Estimated by a model fitted to DFT

With ML-estimated r²SCAN, we obtain for interstitial Sn ($\mathrm{Sn_{i}}$) diffusion in cuprite red copper oxide (Pn-3m, cubic) (2+ charge state) a migration barrier of 0.72 eV. Calculations on interstitial Co ($\mathrm{Co_{i}}$) diffusion in zinc-blende ZnTe (F-43m, cubic) (1+ charge state) with ML-estimated r²SCAN yield a migration barrier of 0.49 eV. Calculations on vacancy-assisted diffusion of substitutional N on Si sites in 4H-carborundum (P6$_{3}$mc, hexagonal) (3- charge state) with estimated r²SCAN yield a migration barrier of 4.2 eV. With estimated HSE06, we obtain for vacancy-assisted diffusion of substitutional Te on N sites in orthorhombic disilicon dinitride oxide (Cmc2$_{1}$, orthorhombic) (neutral charge state) a migration barrier of 5.04 eV. Calculations on interstitial Co ($\mathrm{Co_{i}}$) diffusion in tetragonal tin(II) oxide (P4/nmm, tetragonal) (neutral charge state) with ML-predicted r²SCAN yield a migration barrier of 0.47 eV. With ML-predicted r²SCAN, we obtain for interstitial vanadium diffusion in wurtzite zinc monoxide (P6$_{3}$mc, hexagonal) (1+ charge state) a migration barrier of 1.03 eV. Calculations on interstitial Ni ($\mathrm{Ni_{i}}$) diffusion in anatase titanium(IV) oxide (I4$_{1}$/amd, tetragonal) (3+ charge state) with estimated r²SCAN yield a migration barrier of 0.89 eV. Calculations on interstitial B ($\mathrm{B_{i}}$) diffusion in zircon-type hafnium(IV) silicate (I4$_{1}$/amd, tetragonal) (1+ charge state) with ML-r²SCAN yield a migration barrier of 1.1 eV.